ML estimates:

cubic Fe2SeGa (space group Fm-3m) was studied in ML-r2SCAN (remark: without LO-TO splitting), where its top optical phonon equals 257 cm-1.

Within ML-r2SCAN, a neutral missing lithium atom in hexagonal LiNi (space group P-6m2) (at the Li-rich extreme) is found to have a defect formation energy of 0.94 eV.

the Im-3m Na(110)/Fm-3m RbI(110) interface, fit 4 was studied in ML-r²SCAN+rVV10 with HSE06 band edges (remark: this method failed a lab check), where its electron barrier equals 0.78 eV.

tetragonal Mg2CrGe (space group P4mm) was studied in ML-r2SCAN, where its plasma frequency equals 3.73 eV.

Within ML-r²SCAN+rVV10, monoclinic BaTlB3H12N3F17(111) (space group C2) is found to have an ionization energy of 8.62 eV.

Sc5CSb3 (space group P63/mcm) was studied in ML-PBEsol, where its phonon-limited resistivity at 300 K equals 113 μΩ cm.

Within ML-r²SCAN and r²SCAN+rVV10, orthorhombic Li(NH3)I (space group Cmc21) is found to have an electronic permittivity of 2.84.

Within ML-r²SCAN+rVV10, trigonal RbPbCrCl6(10-12) (space group P312) is found to have an ionization energy of 6.42 eV.

Within ML-HSE06 + spin-orbit coupling, the GaSb/Al0.9375Ga0.0625As0.0625Sb0.9375 interface, pseudomorphic on InAs(001) (remark: this method failed a lab check) is found to have an electron barrier from the first layer into the second of 0.37 eV.

Within ML-r²SCAN with HSE06 band edges, Pd5In3 deposited on BP(110) (remark: this method failed a lab check) is found to have an electron barrier of 1.31 eV.

Within ML-r²SCAN with HSE06 band edges, Ag3In on InAlAs2(110) (remark: this method failed a lab check) is found to have an electron barrier of 0.72 eV.

A neutral missing nitrogen atom in tetragonal Ba7Zr4N19 (space group I4/mmm) (at the N-rich extreme) was studied in ML-r2SCAN, where its defect formation energy equals -0.30 eV.

triclinic La7AlCo2Cu3O17 (space group P-1) was studied in ML-r2SCAN, where its mean electron mass equals 3.0 m_e.

triclinic SrLaSe2F (space group P1) was studied in ML-r²SCAN+rVV10, where its hole mass equals 1.70 m_e.

Within ML-r2SCAN, cubic ordered Ta0.25Nb0.75Mo3 (space group Fm-3m) is found to have an estimated band gap of 0.00 eV.

In3Mn on amorphous Al2O3 was studied in ML-r2SCAN (remark: a learned potential made the glass; this method failed a lab check), where its effective work function equals 4.01 eV.

Within ML-r2SCAN, an isolated Ca solute atom in hexagonal Ta (tantalum metal) (space group P63/mmc) is found to have a heat of solution from its element of 2.81 eV.

P63/mmc CuS(0001) on I41/amd SrCu2O2(100) was studied in ML-r²SCAN+rVV10 with HSE06 band edges (remark: this method failed a lab check), where its electron barrier equals 1.67 eV.

Within ML-r²SCAN with HSE06's shift, amorphous Al66B34 oxide (remark: a learned potential made the glass; this method failed a lab check) is found to have an estimated Tauc gap of 6.30 eV.

amorphous Si78Ta19La3 oxynitride with 39% N was studied in ML-r2SCAN (remark: a learned potential made the glass), where its estimated gap with tail states equals 2.37 eV.

TiO2-SiO2-Al2O3 glass (molar ratio 60.4:35.4:4.2) was studied in ML-r²SCAN+rVV10 (remark: a learned potential made the glass), where its formation energy equals -3.15 eV/atom.

Within ML-r2SCAN, tetragonal Ra2TcWN4 (space group P4/mmm) is found to have an energy of formation of -0.67 eV/atom.

Within ML-r2SCAN, K3RbMg6Te8 (space group P-1) is found to have a shear modulus of 9.5 GPa.

Hydrogen in an interstitial position in orthorhombic RbAuSe (space group Cmcm) was studied in ML-r²SCAN+rVV10 with HSE06 band edges (remark: further charges may be stable), where its transition level above valence band (0/-1) equals 1.42 eV.